Estimates from a network trained on simulations (not first-principles results).

ML-DFT (r2SCAN) run on P3Rh4Y2 (No. 119) finished: interband contribution to ε_2 at 0.75 eV = 30
ML-DFT (r2SCAN) run on Fe2Sn2SrV2Y (No. 146) finished: interband contribution to ε_2 at 0.75 eV = 29
ML-DFT (r2SCAN) run on AgTh3 (No. 166) finished: interband contribution to ε_2 at 0.75 eV = 94
ML-DFT (r2SCAN) run on Au3In2Sn2 (C2/m) finished: interband contribution to ε_2 at 0.75 eV = 67
ML-DFT (r2SCAN) run on Y3Ni4 (Cmcm) finished: interband contribution to ε_2 at 0.75 eV = 50
ML-DFT (r2SCAN) run on Ge2Hf7Si (No. 139) finished: interband contribution to ε_2 at 0.75 eV = 45
ML-DFT (r2SCAN) run on BaSr3Ca4 (Pmn21) finished: interband contribution to ε_2 at 0.75 eV = 38
ML-DFT (r2SCAN) run on CoFe3Zn2 (No. 194) finished: interband contribution to ε_2 at 0.75 eV = 40